Estimates for ideal, clean interfaces

We ran estimated r²SCAN+rVV10 on CuAu(110) [P4/mmm] on a Pd2Si(10-10) [P-62m] substrate and found that its work of separation per unit area is 2.79 J/m2.
When Pbcn V2C(010) on Fm-3m Na2O(111) is calculated with estimated r²SCAN+rVV10 (remark: this method failed a lab check: work of separation), the work of separation per unit area is 1.98 J/m2.
We ran estimated r²SCAN+rVV10 on Ta6S(100) [C2/c] on an AlTi4N3(0001) [P63/mmc] substrate and found that its work of separation per unit area is 4.1 J/m2.
We ran estimated r²SCAN+rVV10 on SrNiF6(11-20) [R-3m] on a CeO2(111) [Fm-3m] substrate and found that its work of separation per unit area is 0.98 J/m2.
When HfSiS(001) [P4/nmm] on a Nb2Se(001) [C2/m] substrate is calculated with estimated r²SCAN+rVV10, the work of separation per unit area is 0.8 J/m2.
We ran estimated r²SCAN+rVV10 on AuSn4(001) [Ccce] on a ZrTe5(010) [Cmcm] substrate and found that its work of separation per unit area is 0.34 J/m2.
When TmTl(110) [Pm-3m] on an Al(100) [Fm-3m] substrate is calculated with estimated r²SCAN+rVV10, the work of separation per unit area is 1.88 J/m2.
We ran estimated r²SCAN+rVV10 on Pm-3m YbHg(100) on Pnnm NiSb2(101) and found that its work of separation per unit area is 2.19 J/m2.
We ran estimated r²SCAN+rVV10 on Pm-3m TbZn(111) on Pm-3m TiTc(100) and found that its work of separation per unit area is 3.81 J/m2.
When 6H SiC(0001)A on a MgO2H2(0001) [P-3m1] substrate is calculated with estimated r²SCAN+rVV10, the work of separation per unit area is 0.49 J/m2.
We ran estimated r²SCAN+rVV10 on the Pd(001)/ζ-Fe2N-type W2C(101) interface (remark: this method has passed no lab check, and failed one on pairs that react) and found that its interface separation energy is 4.35 J/m2.
When InAs(100) [F-43m] on a ZnGa2Te4(100) [I-4] substrate is calculated with estimated r²SCAN+rVV10, the work of separation per unit area is 0.61 J/m2.
When NbGa3(101) [I4/mmm] on a LaPt2(100) [Fd-3m] substrate is calculated with estimated r²SCAN+rVV10, the work of separation per unit area is 2.8 J/m2.
We ran estimated r²SCAN+rVV10 on AlF3(11-20) [R-3c] on a SrZnO2(001) [Pnma] substrate and found that its work of separation per unit area is 1.55 J/m2.
We ran estimated r²SCAN+rVV10 on Fm-3m Pd(110) on Cmc21 Ca3Ti2O7(100) (remark: this method failed a lab check: work of separation) and found that its work of separation per unit area is 1.31 J/m2.